# Neural-network predictions

crystal, symmetry, functional, result
Cu2GeO2S, Cmc21, ML-r2SCAN, vibrational free energy (200 K) 31.3 meV/atom
H16InN14O14, C2/m, ML-r²SCAN+rVV10, vibrational free energy (100 K) 174.0 meV/atom
In2K2O3, C2/m, ML-r²SCAN + spin-orbit coupling, valence spin splitting coefficient α 0.0000 eV Å
CuAg2Au, P4/nmm, ML-r2SCAN, elastic constant (C13) 116 GPa